Estimated by a model fitted to DFT

monoclinic HfO2, Li at an interstitial site complexed with a Nb substitutional on Hf / ML-predicted HSE06 hybrid DFT (remark: shallow levels aren't counted) / (2+/+) level relative to the valence band maximum: 3.48 eV